Estimated by a model fitted to DFT

- I4/mcm Zr2Ni(101) on Cmcm FeAl6(100): estimated r²SCAN+rVV10 work of separation 3.7 J/m²
- CaF2(111) covered by Pd20Te7(11-20): estimated r²SCAN+rVV10 (remark: this method failed a lab check: work of separation) work of separation 0.4 J/m²
- CaS(100) covered by Sc5Si3(0001): estimated r²SCAN+rVV10 (remark: this method failed a lab check: work of separation) work of separation 1 J/m²
- Au(110) covered by LaNi2(100): estimated r²SCAN+rVV10 work of separation 3.1 J/m²
- LaN(100) covered by B6O(01-12): estimated r²SCAN+rVV10 work of separation 2.4 J/m²
- Pm-3m HoHg(100) on Fm-3m SrSe(100): estimated r²SCAN+rVV10 (remark: this method failed a lab check: work of separation) work of separation 1 J/m²
- BaAg5(10-10) covered by Li(110): estimated r²SCAN+rVV10 work of separation 1.6 J/m²
- Tl2PtCl6(100) covered by Mo3Al2C(100): estimated r²SCAN+rVV10 (remark: this method failed a lab check: work of separation) work of separation 1 J/m²
- BeTe(110) covered by NiS(02-21): estimated r²SCAN+rVV10 (remark: this method failed a lab check: work of separation) work of separation 0.7 J/m²
- PtCoO2(01-12) covered by TaAs(101): estimated r²SCAN+rVV10 work of separation 2.7 J/m²
- NiAl(110) on HfSiO4(101) (zircon structure): estimated r²SCAN+rVV10 (remark: this method failed a lab check: a work of adhesion's change between two substrates) work of separation 1.2 J/m²
- GaAs(111)B covered by Au(111): estimated r²SCAN+rVV10 (remark: this method failed a lab check: work of separation) work of separation 1.8 J/m²
- RuGa2(010) covered by VNi3(112): estimated r²SCAN+rVV10 (remark: this method failed a lab check: work of separation) work of separation 3.9 J/m²
- AgScSe2(10-12) covered by Bi(0001): estimated r²SCAN+rVV10 (remark: this method failed a lab check: work of separation) work of separation 0.4 J/m²
- HoS(100) covered by HoAs(100): estimated r²SCAN+rVV10 work of separation 1 J/m²
- I4/m Ti5Se4(100) on I4/mmm Gd2BiO2(001): estimated r²SCAN+rVV10 work of separation 1.4 J/m²